crystal & space group & functional & unscreened plasma energy of free electrons [eV] \\
\hline
Zr3NbGa4 & Pmmm & ML-r²SCAN & 4.59 \\
Ni$_2$GeSnAs$_4$ & I-4, no. 82 & ML-r²SCAN & 3.05 \\
Sr6ScZn2Ag12Sn3 & Cmcm & ML-r²SCAN & 2.78 \\
TaMoRhPt & Pmmm & ML-r²SCAN & 6.31 \\
NiGa$_3$ & Cmcm, no. 63 & ML-r²SCAN & 5.96 \\
SrAg$_4$Cu$_2$ & Cmmm, no. 65 & ML-r²SCAN & 5.99 \\
V$_5$CP$_2$ & Pbam, no. 55 & ML-r²SCAN & 2.64 \\
Mg$_2$Sc$_3$GaIr$_4$ & R-3m, no. 166 & ML-r²SCAN & 3.37 \\